Approximate values from a learned model for possibly hypothetical materials:

La(001) on Ni2B(101) (CuAl2 structure) / ML-r2SCAN+rVV10 (remark: this method failed a lab check) / contact angle: 0 °
RuAl(110) on PbF2(111) (fluorite structure) / ML-r2SCAN+rVV10 (remark: this method failed a lab check) / contact angle: 132 °
Cd (0001) on top of IrO$_{2}$ (101) / ML-r2SCAN+rVV10 (remark: this method failed a lab check) / contact angle: 1 °
Ag (001) on top of BeO (10−10) / ML-r2SCAN+rVV10 (remark: this method failed a lab check) / contact angle: 125 °
Pd(001) on Ti-ended Ti3AlC2(0001) (312 MAX structure) / ML-r2SCAN+rVV10 (remark: this method failed a lab check) / contact angle: 0 °
Ce (111) on top of Sr-terminated SrHfO$_{3}$ (101) / ML-r2SCAN+rVV10 (remark: this method failed a lab check) / contact angle: 93 °
Ni(111) on ScB2(10−11) (aluminium diboride structure) / ML-r2SCAN+rVV10 (remark: this method failed a lab check) / contact angle: 53 °
TiN (001) on top of β-gallia-type Al$_{2}$O$_{3}$ (100) / ML-r2SCAN+rVV10 (remark: this method failed a lab check) / contact angle: 135 °
Au (111) on top of Ti$_{2}$N (110) / ML-r2SCAN+rVV10 (remark: this method failed a lab check) / contact angle: 1 °
CuZn(110) on Mo-ended Mo3Si(001) (A15 structure) / ML-r2SCAN+rVV10 (remark: this method failed a lab check) / contact angle: 13 °
Pt$_{3}$Sn (111) on top of V-terminated SrVO$_{3}$ (001) / ML-r2SCAN+rVV10 (remark: this method failed a lab check) / contact angle: 107 °
Cu(111) on MgF2(101) (rutile structure) / ML-r2SCAN+rVV10 (remark: this method failed a lab check) / contact angle: 137 °